{"formula": "Sr2Ga5Al3", "sg": "#115", "xc": "ML-r2SCAN meta-GGA", "plasma energy [eV]": 4.39}
{"formula": "amorphous Ni51In44Mg5 oxide", "xc": "ML-r2SCAN+rVV10", "remark": "a learned potential made the glass", "density ρ [g/cc]": 6.27}